A fitted model's guesses for real and hypothetical materials (not calculations):

When NaBaBeGeN3 (C2/m) is calculated with ML-DFT-r2SCAN, the incompressibility is 92 GPa.